These calculated values have been blurred a little, so none is exact

Mg on Hf's site next to Ti on Hf's site in HfO2 [Pca21] was studied in approximate HSE06 hybrid DFT (remark: the host may rearrange around Mg_Hf–Ti_Hf(0); the host may rearrange around Mg_Hf(0)), where its pair binding energy for Mg_Hf⁰ + Ti_Hf⁰ ⇌ (Mg_Hf–Ti_Hf)⁰ (isolated defects minus complex) equals 1.05 eV.

In on Ga's site next to interstitial H in wurtzite GaN [P63mc] was studied in approximate HSE06 hybrid DFT, where its pair binding energy for E_F at midgap (isolated defects minus complex) equals 0.33 eV.

Mn migration by the interstitial mechanism in ZrSiO4 [I41/amd] (zircon-type, charge 0, unpaired electrons: 3) was studied in approximate r2SCAN meta-GGA, where its migration barrier E_m in the [0 0 1] direction equals 0.08 eV.

The B–vacancy complex (B_C–V_C) in 4H-silicon carbide was studied in approximate HSE06 hybrid DFT, where its (+/0) charge transition level above the VBM equals 1.85 eV.

Within approximate r2SCAN meta-GGA, Se migration by the vacancy mechanism in Si [Fd-3m] (diamond-cubic, on Si's site, paired with a vacancy of Si, charge 0, unpaired electrons: 2) (remark: If the spin changes on the way, to 0 unpaired electrons, the barrier in r2SCAN could be as low as 2.00 eV; If the spin changes on the way, to 0 unpaired electrons, the barrier in HSE06 could be as low as 2.01 eV) is found to have a migration energy (E_m) for three-dimensional transport of 1.54 eV.

Within approximate HSE06 hybrid DFT, C on N's site next to Y on Al's site in wurtzite AlN [P63mc] (remark: C_N–Y_Al(+4) may not be converged) is found to have a (4+/3+) charge transition level above the VBM of -0.09 eV.